Properties predicted by machine learning for materials that may not exist (not first-principles results).

With ML-r2SCAN+rVV10 with HSE06 band edges, we obtain for iridium(001) on a lanthanum gallate (010) substrate an n-type barrier height of 2.91 eV.

Calculations on the aluminum antimonide/InxGa1−xP (x = 0.6875) heterojunction, (110) orientation, at the in-plane lattice constant of GaAs with ML-HSE06 + SOC (remark: this method failed a lab check) yield a valence band offset (AlSb relative to In0.6875Ga0.3125P) of 1.09 eV.

With ML-r2SCAN+rVV10, we obtain for a Ta3Al2C(110) [P4_132]/gallium antimonide (110) [F-43m] junction, coincidence cell 2 (remark: this method failed a lab check) a work of interfacial separation of 2.01 J m⁻².

Calculations on Bi1 O1 Ti2 (I4/mmm) with ML-r2SCAN+rVV10 yield a compression modulus of 66 GPa.

With ML-hybrid DFT (HSE06), we obtain for Al on Os's site in TbOsO4 (P21/c) (remark: further charges may be stable; 4f levels left out) an acceptor ionization energy (0/−) of 0.43 eV.

With ML-r2SCAN+rVV10, we obtain for F5 Ge1 I1 Sc1 (Cm) a CBM effective mass of 2.8 m_0.

Calculations on a-As3Ga47Se13Te37 with ML-r2SCAN+rVV10 (remark: a learned potential made the glass) yield an E of 38.3 GPa.

Calculations on Al4 Ba3 Co2 O16 Os1 (I-4m2) with ML-DFT (r2SCAN) yield a valence-band hole effective mass of 4.9 m_0.

Calculations on a crystalline AlW electrode on a-Al2O3 with ML-DFT (r2SCAN) (remark: a learned potential made the glass) yield an unrelaxed W_sep of 2.29 J m⁻².

Calculations on a Zr2Pd/germanium(111) Schottky junction with ML-DFT (r2SCAN) yield an energy per unit interface area of -0.52 J m⁻².

With ML-DFT (r2SCAN), we obtain for the (0001) surface of PtFe (R-3m) a surface energy σ of 1.28 J m⁻².

Calculations on a-As23S37Si40 with ML-r2SCAN with HSE06's shift (remark: a learned potential made the glass; this method failed a lab check) yield an estimated Tauc optical gap of 2.07 eV.